Estimates, from a fitted model

# ML-estimated band gap [eV]
Na4PbSe3 | 1.9
AgMg3InS5 | 2.9
KTlGeS4 | 2.5
Cs2LuLiCl6 | 7.8
Ba2SnF6 | 5.1
Cs2BiAgI3.31Cl2.69 | 2.2
Ag5Lu(MoO4)4 | 2.9
Li2PdN2 | 1.2
Hg0.37Cd0.63I2 (P6_3mc) | 2.8
Na2CuGe2S6 | 2.3
Cu0.04Mg0.96MoO6Pb2 | 2.7
K2Na3Ag11SnS10 | 1.6
Ba4Nb2In2TeO14 | 3.4
LuSbO4 | 4.2
ZnRhO2 | 1.4
CaHg3C12Se2Cl16 | 3.2